{"compound": "amorphous antimony-tellurium-selenium (17 at.% Sb, 34 at.% Te and 49 at.% Se)", "method": "ML-r2SCAN+rVV10", "remark": "a learned potential made the glass", "mass per unit volume [g/cm^3]": 5.27}
{"compound": "a-Si-P-Hf-O (cation ratio Si:P:Hf = 44:30:26)", "method": "ML-r2SCAN+rVV10", "remark": "a learned potential made the glass", "mass per unit volume [g/cm^3]": 3.75}
{"compound": "a-Al-Ba-Si-O (cation ratio Al:Ba:Si = 71:16:13)", "method": "ML-r2SCAN+rVV10", "remark": "a learned potential made the glass", "mass per unit volume [g/cm^3]": 3.42}
{"compound": "amorphous Fe58B16Si13Y13", "method": "ML-r2SCAN", "remark": "a learned potential made the glass", "mass per unit volume [g/cm^3]": 6.15}
{"compound": "amorphous Sn41In31Zn18W10 oxide", "method": "ML-r2SCAN+rVV10", "remark": "a learned potential made the glass", "mass per unit volume [g/cm^3]": 6.66}
{"compound": "a-Zr31.3Al3.5O60N5.2", "method": "ML-r2SCAN+rVV10", "remark": "a learned potential made the glass", "mass per unit volume [g/cm^3]": 5.34}
{"compound": "amorphous Te55Ta35Sc10 oxynitride with 50% N", "method": "ML-r2SCAN+rVV10", "remark": "a learned potential made the glass", "mass per unit volume [g/cm^3]": 6.51}
{"compound": "amorphous germanium-antimony-tellurium (53 at.% Ge, 13 at.% Sb and 34 at.% Te)", "method": "ML-r2SCAN+rVV10", "remark": "a learned potential made the glass", "mass per unit volume [g/cm^3]": 5.55}
{"compound": "amorphous Ag79P13La8 oxide", "method": "ML-r2SCAN+rVV10", "remark": "a learned potential made the glass", "mass per unit volume [g/cm^3]": 6.79}
{"compound": "a-Si-Al-P-O (cation ratio Si:Al:P = 39:40:21)", "method": "ML-r2SCAN+rVV10", "remark": "a learned potential made the glass", "mass per unit volume [g/cm^3]": 2.43}
{"compound": "amorphous Ag15Te85", "method": "ML-r2SCAN+rVV10", "remark": "a learned potential made the glass", "mass per unit volume [g/cm^3]": 6.37}
{"compound": "amorphous silicon-antimony-selenium (36 at.% Si, 9 at.% Sb and 55 at.% Se)", "method": "ML-r2SCAN+rVV10", "remark": "a learned potential made the glass", "mass per unit volume [g/cm^3]": 3.55}
{"compound": "amorphous germanium-antimony-sulfur (33 at.% Ge, 45 at.% Sb and 22 at.% S)", "method": "ML-r2SCAN+rVV10", "remark": "a learned potential made the glass", "mass per unit volume [g/cm^3]": 5.14}
{"compound": "a-Si0.53La0.4Al0.07O1.306N0.306", "method": "ML-r2SCAN+rVV10", "remark": "a learned potential made the glass", "mass per unit volume [g/cm^3]": 4.44}
{"compound": "amorphous Ge39Ga25Te12Se24", "method": "ML-r2SCAN+rVV10", "remark": "a learned potential made the glass", "mass per unit volume [g/cm^3]": 5.13}
{"compound": "amorphous germanium-antimony-tellurium (28 at.% Ge, 21 at.% Sb and 51 at.% Te)", "method": "ML-r2SCAN+rVV10", "remark": "a learned potential made the glass", "mass per unit volume [g/cm^3]": 5.69}
{"compound": "a-Al38Si2.9O52.1N7.1", "method": "ML-r2SCAN+rVV10", "remark": "a learned potential made the glass", "mass per unit volume [g/cm^3]": 3.12}
{"compound": "amorphous iron-niobium-boron (49 at.% Fe, 8 at.% Nb and 43 at.% B)", "method": "ML-r2SCAN", "remark": "a learned potential made the glass", "mass per unit volume [g/cm^3]": 6.96}
{"compound": "amorphous As60Ge40 oxynitride with 45% N", "method": "ML-r2SCAN+rVV10", "remark": "a learned potential made the glass", "mass per unit volume [g/cm^3]": 4.40}
{"compound": "Hf3Mo2 amorphous alloy", "method": "ML-r2SCAN", "remark": "a learned potential made the glass", "mass per unit volume [g/cm^3]": 12.70}
{"compound": "a-Si-Zn-Ge-O (cation ratio Si:Zn:Ge = 57:35:8)", "method": "ML-r2SCAN+rVV10", "remark": "a learned potential made the glass", "mass per unit volume [g/cm^3]": 3.23}
{"compound": "amorphous Si41Nb32S27 oxide", "method": "ML-r2SCAN+rVV10", "remark": "a learned potential made the glass", "mass per unit volume [g/cm^3]": 3.07}
{"compound": "a-In-Sn-Zn-Al-O (cation ratio In:Sn:Zn:Al = 69:19:8:4)", "method": "ML-r2SCAN+rVV10", "remark": "a learned potential made the glass", "mass per unit volume [g/cm^3]": 6.65}
{"compound": "amorphous germanium-antimony-tellurium-selenium (42 at.% Ge, 8 at.% Sb, 23 at.% Te and 27 at.% Se)", "method": "ML-r2SCAN+rVV10", "remark": "a learned potential made the glass", "mass per unit volume [g/cm^3]": 5.21}